# Predictions of a model fitted to DFT for known or invented materials (not calculations)

With ML-r2SCAN, we obtain for NaLaS2 (space group R-3m, no. 166) (absolute temperature 300 K) a phononic part of the thermal conductivity of 3.0 W/m·K.

With ML-r2SCAN, we obtain for SrPoGe2O7 (space group P21/c) (at 300 K) a phononic part of the thermal conductivity of 2.0 W/m·K.

Calculations on Ge3Te2Se3S (space group I-4m2, no. 119) (absolute temperature 300 K) with ML-r2SCAN+rVV10 yield a phononic part of the thermal conductivity of 1.2 W/m·K.

With ML-r2SCAN, we obtain for BaYAgSe2S (space group P21, no. 4) (absolute temperature 300 K) a phononic part of the thermal conductivity of 1.5 W/m·K.

Calculations on BiAgO3 (space group P21/c, no. 14) (absolute temperature 300 K) with ML-r2SCAN yield a phononic part of the thermal conductivity of 2.1 W/m·K.

Calculations on RaY2O4 (space group Cmcm, no. 63) (absolute temperature 300 K) with ML-r2SCAN yield a phononic part of the thermal conductivity of 6 W/m·K.

Calculations on SrZnOSe (space group P63mc, no. 186) (absolute temperature 300 K) with ML-r2SCAN yield a phononic part of the thermal conductivity of 5 W/m·K.

Calculations on Na2TiBr4 (space group Pbam) (at 300 K) with ML-r2SCAN+U yield a phononic part of the thermal conductivity of 0.9 W/m·K.

With ML-r2SCAN+rVV10, we obtain for InCl3 (space group C2/m, no. 12) (absolute temperature 300 K) a phononic part of the thermal conductivity of 2.3 W/m·K.

With ML-r2SCAN, we obtain for Sr2NiO2Cl2 (space group I4/mmm, no. 139) (absolute temperature 300 K) a phononic part of the thermal conductivity of 4 W/m·K.

With ML-r2SCAN, we obtain for CsGaSi6Ge3Mo2O14 (space group I-4, no. 82) (absolute temperature 300 K) a phononic part of the thermal conductivity of 2.5 W/m·K.

With ML-r2SCAN+U, we obtain for Rb3CoO3 (space group P-1, no. 2) (absolute temperature 300 K) a phononic part of the thermal conductivity of 1.0 W/m·K.

Calculations on PuZn2BiO7 (space group P42nm, no. 102) (absolute temperature 300 K) with ML-r2SCAN yield a phononic part of the thermal conductivity of 2.9 W/m·K.

Calculations on BaAu2SiS4 (space group I222, no. 23) (absolute temperature 300 K) with ML-r2SCAN+rVV10 yield a phononic part of the thermal conductivity of 1.5 W/m·K.

With ML-r2SCAN, we obtain for Hf3Se2S4 (space group P4mm, no. 99) (absolute temperature 300 K) a phononic part of the thermal conductivity of 7 W/m·K.

Calculations on Li4NbAlSO9 (space group P-3, no. 147) (absolute temperature 300 K) with ML-r2SCAN yield a phononic part of the thermal conductivity of 4 W/m·K.